ML-r2SCAN predicts that monoclinic Al$_{4}$ZnSi$_{2}$PbO$_{12}$ [No. 14] has an ε(0) of 9. ML-r2SCAN gives monoclinic BaAuGaSe$_{3}$ [No. 12] an ε(0) of 13. ML-r2SCAN and r2SCAN+rVV10 predicts that trigonal In$_{5}$As$_{3}$Se$_{3}$ [No. 157] has an ε(0) of 13. ML-r2SCAN+U and HSE06 gives orthorhombic BiCo$_{2}$O$_{2}$(PO$_{4}$) [No. 62] an ε(0) of 13.